# Neural-network predictions

## monoclinic MoCuN (space group P21/c, monoclinic)
ML-r2SCAN results
maximum sphere-projected spin moment: 0.33 μ_B

## rhombohedral Ti2ZnC (space group R-3m, rhombohedral)
ML-r2SCAN results
D(EF): 0.479 per eV per atom

## Ti-terminated pentatitanium trisilicide (0001) with an indium(101) overlayer
ML-r2SCAN+rVV10 results
remark: this method failed a lab check
contact angle θ: 0 degrees

## ScLaNi4Hf2 (space group P-6m2)
ML-r2SCAN results
absorptive part ε2 of the interband dielectric function averaged from 800 to 2500 nm: 35.6